Estimated by a model fitted to DFT

Ru4Si3(010)/Ti2AlN(0001)
functional: ML-r2SCAN+rVV10
W_sep: 5.3 J/m^2